Rh (111)/1L-WSSe (S side down) / ML-r²SCAN+rVV10 with HSE06 band edges (remark: this method failed a lab check) / electron barrier: 0.80 eV
Pt (100)/1L-BiOI / ML-r²SCAN+rVV10 with HSE06 band edges (remark: this method failed a lab check) / electron barrier: -0.25 eV
Zn (0001)/1L-WSSe (Se side down) / ML-r²SCAN+rVV10 with HSE06 band edges (remark: this method failed a lab check) / electron barrier: 0.84 eV
monolayer SnSe on PtTe / ML-r²SCAN+rVV10 with HSE06 band edges (remark: this method failed a lab check) / electron barrier: 1.23 eV
NbS$_2$/1L-WSi$_2$N$_4$ / ML-r²SCAN+rVV10 with HSE06 band edges (remark: this method failed a lab check) / electron barrier: 2.39 eV
Sn (101)/1L-SnO / ML-r²SCAN+rVV10 with HSE06 band edges (remark: this method failed a lab check) / electron barrier: 1.80 eV
monolayer PdSe2 on NiSi2(111) / ML-r²SCAN+rVV10 with HSE06 band edges (remark: this method failed a lab check) / electron barrier: 0.98 eV
Ru (11$\bar{2}$0)/1L-phosphorene / ML-r²SCAN+rVV10 with HSE06 band edges (remark: this method failed a lab check) / electron barrier: 0.68 eV
monolayer InSe on Mo(111) / ML-r²SCAN+rVV10 with HSE06 band edges (remark: this method failed a lab check) / electron barrier: 1.00 eV
monolayer SnO on W(111) / ML-r²SCAN+rVV10 with HSE06 band edges (remark: this method failed a lab check) / electron barrier: 1.89 eV
Ti (11$\bar{2}$0)/1L-ZrS$_3$ / ML-r²SCAN+rVV10 with HSE06 band edges (remark: this method failed a lab check) / electron barrier: -0.05 eV
monolayer BiOI on 1T-TaS2 / ML-r²SCAN+rVV10 with HSE06 band edges (remark: this method failed a lab check) / electron barrier: 0.45 eV
monolayer PtS2 on NiAl(110) / ML-r²SCAN+rVV10 with HSE06 band edges (remark: this method failed a lab check) / electron barrier: 1.22 eV
Ti (0001)/1L-HfS$_2$ / ML-r²SCAN+rVV10 with HSE06 band edges (remark: this method failed a lab check) / electron barrier: 0.56 eV
Rh (110)/1L-BiOI / ML-r²SCAN+rVV10 with HSE06 band edges (remark: this method failed a lab check) / electron barrier: -0.43 eV
TaN (110)/1L-PbI$_2$ / ML-r²SCAN+rVV10 with HSE06 band edges (remark: this method failed a lab check) / electron barrier: 1.04 eV
Pd (111)/1L-WSi$_2$N$_4$ / ML-r²SCAN+rVV10 with HSE06 band edges (remark: this method failed a lab check) / electron barrier: 1.34 eV
Mo (100)/1L-MoSSe (Se side down) / ML-r²SCAN+rVV10 with HSE06 band edges (remark: this method failed a lab check) / electron barrier: 0.82 eV
Co (0001)/1L-ZrNCl / ML-r²SCAN+rVV10 with HSE06 band edges (remark: this method failed a lab check) / electron barrier: 0.24 eV
Zn (10$\bar{1}$0)/1L-PtSe$_2$ / ML-r²SCAN+rVV10 with HSE06 band edges (remark: this method failed a lab check) / electron barrier: 0.74 eV
Pb (100)/1L-ZrSe$_3$ / ML-r²SCAN+rVV10 with HSE06 band edges (remark: this method failed a lab check) / electron barrier: 0.41 eV
RhTe$_2$/1L-ZrSe$_3$ / ML-r²SCAN+rVV10 with HSE06 band edges (remark: this method failed a lab check) / electron barrier: 0.54 eV
ZrC (100)/1L-PdS$_2$ / ML-r²SCAN+rVV10 with HSE06 band edges (remark: this method failed a lab check) / electron barrier: 0.53 eV
monolayer ZrSe2 on Co(10-10) / ML-r²SCAN+rVV10 with HSE06 band edges (remark: this method failed a lab check) / electron barrier: 0.30 eV
Ag (100)/1L-PdS$_2$ / ML-r²SCAN+rVV10 with HSE06 band edges (remark: this method failed a lab check) / electron barrier: 0.45 eV
Pb (100)/1L-MoSSe (S side down) / ML-r²SCAN+rVV10 with HSE06 band edges (remark: this method failed a lab check) / electron barrier: 0.27 eV
Ti$_3$C$_2$Cl$_2$/1L-MoTe$_2$ / ML-r²SCAN+rVV10 with HSE06 band edges (remark: this method failed a lab check) / electron barrier: 0.88 eV
Y (0001)/1L-HfSe$_2$ / ML-r²SCAN+rVV10 with HSE06 band edges (remark: this method failed a lab check) / electron barrier: 0.17 eV
Sc (0001)/1L-SnSe / ML-r²SCAN+rVV10 with HSE06 band edges (remark: this method failed a lab check) / electron barrier: 0.74 eV
Ti (10$\bar{1}$1)/1L-ZrSe$_2$ / ML-r²SCAN+rVV10 with HSE06 band edges (remark: this method failed a lab check) / electron barrier: 0.41 eV
monolayer GeSe on Ca2N / ML-r²SCAN+rVV10 with HSE06 band edges (remark: this method failed a lab check) / electron barrier: 0.83 eV
monolayer Sb2Te3 on Ru(0001) / ML-r²SCAN+rVV10 with HSE06 band edges (remark: this method failed a lab check) / electron barrier: -0.26 eV